Surrogate-model predictions

ML-HSE06 run on 4H-SiC, Be_Si substitution next to Co replacing a C atom finished: stabilization energy of the pair in Be_Si(0) + Co_C(+3) → Be_Si–Co_C(+3) = 3.32 eV
ML-predicted HSE06 run on β-Si3N4, nearest-neighbor pair of a Be atom at an interstitial site and Mn in place of one Si atom finished: pair binding energy for a Fermi level at the conduction band's bottom = 0.09 eV
estimated HSE run on zircon-type ZrSiO₄, tin incorporated on the zirconium sublattice adjacent to vanadium at an interstitial site finished: binding energy (Sn_Zr⁻² + vanadiumᵢ⁻¹ → (Sn_Zr–vanadiumᵢ)⁻³, positive = bound) = 0.65 eV
ML-DFT-HSE06 run on wurtzite ZnO, interstitial vanadium neighboring the Zn self-interstitial finished: binding energy (positive if they attract) (vanadium_i(+1) + Zn_i(+2) + 2 e⁻ → vanadium_i–Zn_i(+1)) = 0.19 eV
ML-estimated HSE06 run on 2H-AlN, vacant Al site beside Cl substituting for N finished: energy released by the reaction Cl_N(+2) + v_Al(-2) → Cl_N–v_Al(0) = 4.38 eV
surrogate HSE06 run on diamond, nearest-neighbor pair of interstitial H and a B_C substitution finished: pair binding energy for a Fermi level at the valence band's top = 2.07 eV
ML-HSE06 run on Si2N2O (Cmc21), Cu_i interstitial beside a vacant silicon site finished: binding energy of the pair in charge state 0 = 3.86 eV
ML-HSE06 run on diamond-cubic Ge (Fd-3m), As_Ge-Co_i pair finished: binding energy with pair and constituents neutral = -0.08 eV
ML-predicted HSE06 run on rutile SnO2 (P42/mnm), nearest-neighbor pair of Si in place of one Sn atom and substitutional I on the O sublattice finished: Fermi-level-dependent binding energy at the valence band's top = 0.71 eV
estimated HSE06 run on θ-Al2O3, nearest-neighbor pair of a Cl_i interstitial and tungsten at an aluminum site finished: association energy for W_Al(-1) + Cl_i(-1) → W_Al–Cl_i(-2) = 0.66 eV
ML-estimated HSE06 run on wurtzite GaN, complex of interstitial Cl and Al at a site normally held by Ga at nearest-neighbour separation finished: binding energy (positive if they attract) (Al_Ga(0) + Cl_i(-1) → Al_Ga–Cl_i(-1)) = 0.33 eV
ML-estimated HSE06 run on cubic Sc2O3 (Ia-3), Fe-on-Sc substitution and the Y_Sc substitutional defect side by side finished: pair binding energy for a Fermi level at the conduction band's bottom = 0.25 eV
ML-estimated HSE06 run on β-Ga2O3, complex of Mo in place of one Ga atom and Na in place of one Ga atom finished: defect-pair binding energy for Mo_Ga(+3) + Na_Ga(-1) → Mo_Ga–Na_Ga(+2) = 1.6 eV
surrogate HSE06 run on anatase TiO2, first-neighbour pair formed by a vacancy on the Ti sublattice and the W_Ti substitutional defect finished: binding energy (positive if they attract) (W_Ti(+2) + v_Ti(-4) → W_Ti–v_Ti(-2)) = 1.22 eV
ML-estimated HSE06 run on 2H-WSe2, extra Mn atom between lattice sites in the first coordination shell of Mo on the W sublattice finished: energy gain upon Mo_W(0) + Mn_i(+3) → Mo_W–Mn_i(+3) = -0.03 eV
ML-predicted HSE06 run on silicon, Ag_Si-Ni_i complex finished: neutral-state association energy = 0.8 eV